These calculated values have been blurred a little, so none is exact.

For Zn_Al or Zn_Ga at the Al0.25Ga0.75N/GaN(0001) interface (2.85 × 10¹⁴ atoms per square centimeter), the energy relative to the main interface site (in place of Ga, in the interior of GaN) at the approximate DFT (r2SCAN) level of theory is 0.00 eV.
Within the approximate hybrid DFT (HSE06) approximation, the energy relative to the main interface site (in place of In, in the interior of In0.5Ga0.5P) for Ge_Ga or Ge_In at the In0.5Ga0.5P/GaAs(001) interface (1.56 × 10¹⁴ atoms per square centimeter) takes the value 0.08 eV.
What does approximate DFT (r2SCAN) give for the energy relative to the main interface site (in place of Si, in the first atomic layer of Si0.5Ge0.5) of substitutional B on Ge or Si sites at the Si0.5Ge0.5/Si(111) interface (1.95 × 10¹⁴ atoms per square centimeter) (remark: the alloy is an ordered stand-in)? about 0.02 eV.
The approximate DFT (r2SCAN) energy relative to the main interface site (in place of Ga, in the interior of Al0.25Ga0.75As) for In_Al or In_Ga at the Al0.25Ga0.75As/GaAs(001) interface (1.56 × 10¹⁴ atoms per square centimeter) is 0.02 eV.
Going by approximate DFT (r2SCAN), the energy relative to the main interface site (in place of As, in the interior of In0.5Ga0.5As) for P in place of As at the interface of In0.5Al0.5As on In0.5Ga0.5As(001) (1.44×10¹⁴ per cm²) should be 0.1 eV.
Estimated energy relative to the main interface site (in place of In, in the interior of In0.5Ga0.5As) for an interfacial Mn impurity occupying the Al, Ga or In site in the In0.5Al0.5As-on-In0.5Ga0.5As(001) heterostructure (1.44 × 10¹⁴ atoms per square centimeter) (approximate DFT (r2SCAN)): 0.07 eV.
The approximate DFT (r2SCAN) data give the energy relative to the main interface site (in place of Si, in the interior of Si) for an interfacial Se_Ge or Se_Si defect in the Ge/Si(001) heterostructure (1.69 × 10¹⁴ atoms per square centimeter) as about 0.0 eV.
Within the approximate hybrid DFT (HSE06) approximation, the energy relative to the main interface site (as an interstitial, in the interior of Si) for interstitial Cu at the Ge/Si(111) interface (1.95 × 10¹⁴ atoms per square centimeter) (remark: another sort of site lies lower) takes the value 0.05 eV.
Within approximate hybrid DFT (HSE06), the energy relative to the main interface site (in place of Ga, in the interior of GaN) for Mg_Al or Mg_Ga at the AlN/GaN(0001) interface (2.85 × 10¹⁴ atoms per square centimeter) comes to 0.03 eV.
When Mg in place of Ga or In at the interface of In0.25Ga0.75As on GaAs(001) (1.56×10¹⁴ per cm²) is treated with approximate DFT (r2SCAN), the energy relative to the main interface site (in place of Ga, in the second atomic layer of In0.25Ga0.75As) is 0.04 eV.
In the case of Mg in place of Al or Ga at the interface of Al0.5Ga0.5As on GaAs(001) (1.56×10¹⁴ per cm²), the energy relative to the main interface site (in place of Ga, in the interior of Al0.5Ga0.5As) from approximate DFT (r2SCAN) is about 0.1 eV.
For reference, the approximate hybrid DFT (HSE06) energy relative to the main interface site (as an interstitial, in the interior of Ge) for interstitial Cu at the Ge/Si(111) interface (1.95 × 10¹⁴ atoms per square centimeter) (remark: another sort of site lies lower) is about 0.44 eV.
Approximate DFT (r2SCAN) predicts the energy relative to the main interface site (in place of Ge, in the third atomic layer of Ge) for substitutional N on Ge or Si sites at the Si0.5Ge0.5/Ge(001) interface (1.55 × 10¹⁴ atoms per square centimeter) (remark: another sort of site lies lower; the alloy is an ordered stand-in) to be 0.58 eV.
[approximate DFT (r2SCAN)] The energy relative to the main interface site (in place of Si, in the first atomic layer of Si) for As in place of Ge or Si at the interface of Si0.5Ge0.5 on Si(110) (1.19×10¹⁴ per cm²) (remark: the alloy is an ordered stand-in) is about 0.02 eV.
We report the approximate DFT (r2SCAN) energy relative to the main interface site (in place of Ge, in the third atomic layer of Ge) for Ga in place of Ge or Si at the interface of Si0.5Ge0.5 on Ge(001) (1.55×10¹⁴ per cm²) (remark: the alloy is an ordered stand-in) as 0.0 eV.
